formula & symmetry & system & theory & remark & result \\
\hline
ordered BaGa1.5Al0.5 & Fmmm, No. 69 & neutral Va_Ga defect, Ga-rich & ML-r2SCAN & - & formation energy 1.62 eV \\
Y3Rh2Cu & P-3m1 & (0001) surface & ML-PBEsol & - & work function 3.09 eV \\
NaCl-type RuN & - & - & ML-r2SCAN & - & bulk modulus 342 GPa \\
Fm-3m BaS(100) on Fm-3m NaH(100) & - & - & ML-r²SCAN+rVV10 & this method failed a lab check & work of separation 0.33 J/m² \\
ScGeIn & P-62m, No. 189 & - & ML-r2SCAN & - & shear modulus 29.6 GPa \\
Ca3Mg3In2Ga & P-62m & - & ML-PBEsol + spin-orbit coupling & - & phonon-limited resistivity at 300 K 33.2 μΩ cm \\
Sr2Y6Cu3IrO16 & C2/m & - & ML-r2SCAN & - & electron effective mass 8.2 electron masses \\
Cr2K2AsSe6 & P2_12_12_1, No. 19 & - & ML-r²SCAN+rVV10 & - & electron effective mass 2.40 electron masses \\
In3Al5SbAs7 & F-43m, No. 216 & - & ML-r²SCAN+rVV10, quasi-harmonic to first order & - & mean linear thermal expansion at 300 K by r2SCAN 4.8 10⁻⁶/K \\
SrB2O3(OH)2 & P21 & - & ML-r²SCAN+rVV10 & - & electron effective mass 0.56 electron masses \\
TiC(100) contact to 1L-α-In2Se3 (tetrahedral In down) & - & - & ML-r²SCAN+rVV10 & - & unrelaxed work of separation 0.34 J/m² \\
rhombohedral Al2O3(01-12)/cubic BaSnO3(100) heterointerface, coincidence cell 3 & - & - & ML-r²SCAN+rVV10 with HSE06 band edges & - & valence offset (film less substrate) -0.24 eV \\
Ta/Sr-doped SiO$_{2}$ glass (11 cation % Ta and 3 cation % Sr) & - & - & ML-HSE06 & a learned potential made the glass & predicted gap with tail states 5.36 eV \\
amorphous As26Sb40Se34 (at.%) & - & - & ML-r²SCAN+rVV10 & a learned potential made the glass & Young's modulus 24.1 GPa \\
CeSr2CsN8 & I422, No. 97 & - & ML-r2SCAN & - & plasma frequency 1.53 eV \\
CaSeF6 & R-3, No. 148 & - & ML-r²SCAN+rVV10 & - & shear modulus 14.4 GPa \\